Machine-learning estimates, not calculations

## m-HfO2, extra, interstitial N atom beside Sn at a Hf site
estimated HSE06 results
remark: shallow levels aren't counted
E_C − ε(-1/-3): 2.02 eV

## hexagonal GaN, complex of Fe replacing a Ga atom and interstitial Ga
ML-predicted HSE06 results
remark: shallow levels aren't counted
transition level above valence band (+3/+2): 0.6 eV

## SiC (P63mc), -2 state of vacancy-assisted Mn on C sites (with V_C), 4H
ML-estimated r2SCAN results
kinetic barrier to long-range diffusion: 3.84 eV

## diamond cubic Si (Fd-3m), Be_Si-Se_Si pair
surrogate HSE06 results
association energy for Be_Si(-2) + Se_Si(+2) → Be_Si–Se_Si(0): 2.11 eV

## α-Al2O3 (R-3c), Ga on Al's site next to Li on Al's site
ML-HSE06 results
fixed-charge binding energy (q = +2): -0.04 eV